Rough figures, taken from calculations and perturbed at random.

The predicted segregation energy relative to the bulk for substitutional C on Si site 13 (5 Ti and 4 Si neighbors) in the film of the amorphous Ti0.33Si0.67/Si contact (sample 4), using approximate r2SCAN (VASP, relaxed), is 0.58 eV.
In this work, the vacancy formation energy for migration of the Co_Au–V_Au pair in fcc gold at the approximate r2SCAN level is about 0.51 eV.
The approximate r2SCAN result for the lowest energy found relative to the nearest-neighbour configuration for defects 5.67 Å apart in charge state -2 of C on As's site next to Si on As's site in zinc-blende GaAs (F-43m) is about -0.18 eV.
For Cu as an interstitial at the interface of GaAs on Ge(001) (1.55×10¹⁴ per cm²) (remark: another sort of site lies lower), we find the approximate HSE06 energy to transfer the dopant from the GaAs interior to the interface to be about -0.38 eV.
Property: energy to transfer the dopant from the In0.25Ga0.75N interior to the interface; system: the In0.25Ga0.75N/GaN(0001) heterojunction with an interfacial C_N defect (impurity sheet density 2.85×10¹⁴ cm⁻²); approximate r2SCAN value: 0.0 eV.
The approximate HSE06 result for the metastable (+2/+3) CTL below the CBM of a complex of a nitrogen-on-oxygen substitution and a silicon-on-germanium substitution in rutile germanium oxide is about 2.55 eV.
Entry for migration of the Se_C–V_C pair in diamond-cubic carbon (neutral) (remark: r2SCAN's barrier changed by +0.40 eV from the smaller supercell to the larger, so it may not be converged in the cell's size; The program warned of excitonic_instability at the lowest form or on the highest hop, so an electronic state may not be the lowest; At the highest saddle the closed shell isn't the lowest electronic state): approximate HSE06 3D migration energy barrier Em = 9.13 eV.
Checked the approximate HSE06 metastable (-1/0) CTL below the CBM for a vacancy of O next to a vacancy of O in ZrSiO4 (I41/amd) and got 0.7 eV.
Density functional theory with approximate HSE06 puts the energy at the As site in bulk GaAs relative to the main interface site for the Al0.5Ga0.5As/GaAs(001) heterojunction with an interfacial O_As defect (impurity sheet density 1.56×10¹⁴ cm⁻²) at about 1.04 eV.
Our approximate HSE06 estimate of the pair binding energy (positive if bound) for (Mg_Si–Si_C)^0 formed from Mg_Si^0 + Si_C^0 for a complex of a magnesium-on-silicon substitution and antisite silicon on the carbon sublattice in 4H-carborundum is about 1.47 eV.
Approximate HSE06 3D migration energy barrier Em for aluminum hopping between interstitial positions in zinc-blende ZnTe (+3 charge state) (remark: In r2SCAN a form with the displaced host atom further from the guest, or the host further rearranged, lies up to 0.5 eV below the lowest compact form): 0.99 eV.
[approximate PBE0] The (+2/+3) CTL above the VBM for a complex of a carbon-on-oxygen substitution and a zirconium-on-aluminum substitution in α-aluminium oxide is 2.80 eV.
The entry for Zn on Ga's site next to a vacancy of Ga in β-Ga2O3 (C2/m) (remark: Zn_Ga–v_Ga can rearrange into a lower defect) records the approximate HSE06 metastable (-1/0) CTL below the CBM as about 2.2 eV.
We report the approximate HSE06 partition energy in In0.25Ga0.75As relative to GaAs for the Zn-on-Ga or Zn-on-In substitutional defect at the interface of In0.25Ga0.75As on (001) GaAs (impurity sheet density 1.56×10¹⁴ cm⁻²) as -0.21 eV.
Using approximate r2SCAN+rVV10 with HSE06 band edges, we find that the valence band offset Ev(SnSe2) − Ev(Ca4P2O) for the trigonal SnSe2(0001)/anti-K2NiF4-type Ca4P2O(001) interface is -0.8 eV.
